Read every value below as a machine-learned estimate of what the stated method would give, not as a calculation or measurement. Some random noise has been added.

Note that the surrogate r2SCAN segregation energy for an interstitial Pd atom at the boundary between Si(111) and a film of ScSi (CrB type) (remark: an idealized interface) is about -0.9 eV.
If you need the binding energy (cost of moving the two defects far apart, all species neutral) for the C-on-N substitution immediately neighbouring vanadium at an interstitial site in wurtzite GaN, surrogate HSE06 gives about 4.3 eV.
The table lists the surrogate HSE06 pairwise binding energy for the Ta_Mo substitutional defect in the first coordination shell of C at an interstitial site in bulk 2H-MoS2 (remark: all defects neutral) as 1.0 eV.
Surrogate r2SCAN puts the segregation energy (dopant energy at the best interface site minus that inside the semiconductor) for C occupying one Ge site sitting between the Ag (fcc) film and the Ge(110) surface (remark: an idealized interface) at -0.1 eV.
The predicted pair binding energy (neutral charge states, negative if unbound) for the Ta_i defect next to a single Zr interstitial in Ge (Fd-3m), using surrogate HSE06, is about 1.64 eV.
Turning to the Zn2PV complex in germanium, the surrogate HSE06 vacancy-dopant cluster binding energy (amount by which the neutral cluster lies below all its isolated neutral parts) amounts to 3.6 eV.
Result for Se on the Si sublattice in the interfacial region of Zr3Cu4Si2/Si(110) (remark: an idealized interface), surrogate r2SCAN level, bulk-to-interface transfer energy (dopant energy at the best interface site minus that in the semiconductor): about -2.5 eV.
What does surrogate HSE06 give for the pairwise binding energy of GaSb with Mg on the Ga sublattice sitting right next to interstitial Fe (remark: all defects neutral)? 1.10 eV.
For reference, the surrogate r2SCAN interfacial dopant segregation energy for Ga substituting for Si at the boundary between Si(111) and a film of Au (remark: an idealized interface) is -1.1 eV.
With exchange and correlation described by surrogate HSE06, the pair binding energy (energy of the isolated neutral defects minus that of the neutral pair) for a defect pair in Si (Fd-3m) with a single Sn atom replacing Si next to substitutional Co is 0.2 eV.
Evaluating the defect-defect binding energy for the nearest-neighbour configuration of Hf substituting for Ge and the H_Si substitutional defect in SiGe (remark: all defects neutral) with surrogate HSE06 gives about 2.45 eV.
Within surrogate HSE06, the defect binding energy (pair and separate parts all uncharged, positive means bound) for the nearest-neighbour configuration of Zn substituting for Ca and interstitial Zn in fluorite CaF2 comes to about 2.3 eV.
The surrogate r2SCAN value of the relaxed separation work (lower of the values for leaving the impurity on the film or on the substrate) for RuAl(110)/W-ended tungsten carbide-type WC(0001) with H impurities at 5.5e14 cm⁻² between film and substrate (remark: not checked against measurements) is about 3.6 J/m2.
Entry for the Zn_i defect with substitutional Pd on the Mg site as its nearest neighbour in MgO (remark: all defects neutral): surrogate HSE06 binding energy = 4.91 eV.
The surrogate r2SCAN result for the impurity-modified work of separation of RuAl(110)/rutile-type IrO2(110) with 1.7 S atoms per square nanometre between film and substrate (remark: not checked against measurements) is 2.0 J/m².
Note on a single Na interstitial trapped by a dopant-vacancy complex of composition CV in Si: interstitial trapping energy (energy before capture minus energy after, neutral charge states throughout) with surrogate HSE06 is 3.1 eV.
